compound & space group & functional & electronic permittivity by r2SCAN \\
\hline
Sc$_5$O$_3$N$_3$ & #25 & ML-r²SCAN & 6.47 \\